* Pb7In2Se6F8 (space group C2/m): ML-HSE optical dielectric constant 6.74
* triclinic Ga2MnTeSe3 (space group P1): ML-HSE predicted band gap E_g 2.49 eV
* monoclinic C13H15F3N2OS (space group P2_1): ML-HSE predicted band gap E_g 4.77 eV
* tetragonal Sn (space group I4_1/amd), copper dissolved at low concentration: ML-r²SCAN heat of solution with respect to the pure elemental solute 0.75 eV